Properties predicted by machine learning for possibly hypothetical materials (not first-principles results).

Task: estimate the ML-DFT-r2SCAN result for the Ba2GdMnGe2(101) surface (space group Pnma, orthorhombic).
Answer: surface energy γ 0.56 J/m2